Estimated by a model fitted to DFT

| Crystal | Symmetry | System | Method | Result |
|---|---|---|---|---|
| InGaZnO4 | P2/m | nearest-neighbor pair of a N atom at an interstitial site and a Ge_In substitution, an ordered alloy | surrogate HSE06 | binding energy (Fermi level at the conduction band's bottom) 0.76 eV |
| wurtzite GaN | - | Y_Ga-Ga_i complex | estimated HSE06 | binding energy (positive if they attract) (between neutral defects) 0.36 eV |